Estimates, from a fitted model

-- ML-estimated lattice constant c of As1 Ru1 Ti1 [P-62m, hexagonal] is 2.88 Å